crystal & symmetry & case & functional & remark & result \\
\hline
Sn₂CaZnP₄(1 0 0) surface & I-4 & - & ML-RPBE & - & DFT (RPBE) adsorption energy for H* -0.13 eV \\
Mg₂V₂Si₂Ir₂SeO₁₁ & P-1 & - & ML-r²SCAN+U & - & predicted bandgap 0.75 eV \\
AgAl3O5 & P21/c & - & ML-DFT (r2SCAN) & - & E_form -2.76 eV/atom \\
BaZnAsF & P4/nmm & Mg on As's site & ML-r²SCAN with HSE06 band edges & further charges may be stable & charge-state transition level (1−/0) referenced to the VBM 0.82 eV \\
non-crystalline Si₈₈B₁₂ (at.%) & - & - & ML-r²SCAN+rVV10 & a learned potential made the glass & density 3.83 g cm⁻³ \\
non-crystalline Si₃₅S₆₅ & - & - & ML-r²SCAN+D3 & a learned potential made the glass & formation energy -0.62 eV/atom \\
ScSbTe₃ & Pnma & zirconium substitutional on scandium & ML-hybrid DFT (HSE06) & further charges may be stable & charge-state transition level (0/1+) referenced to the VBM 0.99 eV \\
SnIn₂MgTh₃SbAs₇ & Cm & - & ML-r²SCAN+rVV10 & without LO-TO splitting & highest phonon wavenumber at q = 0 (without LO–TO splitting) 241 cm-1 \\
CuMg₃Ge₂O₈ & Pmc2₁ & - & ML-r²SCAN+U, with HSE06's ε∞ & - & static dielectric constant ε_0 8.1 \\
InAs₃O₉ & R-3m & - & ML-hybrid DFT (HSE06) & - & predicted bandgap 3.68 eV \\
non-crystalline (HfO₂)₀.₇₅(TiO₂)₀.₁₃(SiO₂)₀.₀₇(ZrO₂)₀.₀₅ & - & - & ML-DFT (r2SCAN) & a learned potential made the glass & ε_s 18.9 \\
LiCd2InS4 & Pmn21 & (010) surface & ML-DFT (r2SCAN) & - & surface formation energy 0.36 J m-2 \\
a-NLaO₄ on GaN & - & - & ML-r²SCAN with hybrid band edges & a learned potential made the glass; this method failed a lab check & conduction band offset (NLaO₄ relative to GaN) 1.74 eV \\
HfMg₆S₈ & P2₁ & - & ML-r²SCAN+rVV10 & - & hole effective mass m_p* 1.51 m₀ \\
TaTi6Ag3Pd6 & Cm & (10-2) surface & ML-DFT (PBEsol) & - & workfunction 4.29 eV \\
non-crystalline Ta₅₉C₁₀N₅H₂₆ (ρ = 1.983 g/cm³) & - & - & ML-r²SCAN+rVV10 & a learned potential made the glass & formation energy -0.18 eV/atom \\